# Values estimated by a neural network for real and hypothetical materials (not first-principles results)

We ran ML-r2SCAN on CsTl2AuSe2O9 (space group Pnma) and found that its low-frequency dielectric constant is 11.4.
When CeYPaO6 (space group R3m) is calculated with ML-r2SCANh, the low-frequency dielectric constant is 26.7.
When LiY2HO3 (space group Immm) is calculated with ML-r2SCAN, the low-frequency dielectric constant is 20.7.
When CaTa8O18F6 (space group Pmmm) is calculated with ML-r2SCAN and HSE06, the low-frequency dielectric constant is 47.4.
When Cu2ZnGeO4 (space group Pmn21) is calculated with ML-r2SCANh, the low-frequency dielectric constant is 9.3.
We ran ML-r2SCAN on Cu2MgGeO2S2 (space group C2) and found that its low-frequency dielectric constant is 9.4.
When CaCdGa4O8 (space group Imm2) is calculated with ML-r2SCANh, the low-frequency dielectric constant is 10.6.
We ran ML-r2SCAN on Na2Cd2Si8O19 (space group C2) and found that its low-frequency dielectric constant is 6.8.
We ran ML-r2SCAN+U and HSE06 on BaNi2F6 (space group P-31m) and found that its low-frequency dielectric constant is 6.47.
When Sm2Ti2O7 (space group C2/c) is calculated with ML-r2SCAN+U and HSE06, the low-frequency dielectric constant is 15.0.
When Ba4Nb4Pd3O20 (space group Cmce) is calculated with ML-PBEsol+U, the low-frequency dielectric constant is 35.6.
We ran ML-r2SCAN and r2SCAN+rVV10 on Al4Cd9Ga2Sn9As24 (space group I-43m) and found that its low-frequency dielectric constant is 15.2.